Mn2 P2 Se9 possesses an ML-estimated static permittivity of 10. La$_{0.96}$Fe$_{0.92}$Co$_{0.08}$O$_3$ possesses an ML-estimated static permittivity of 25.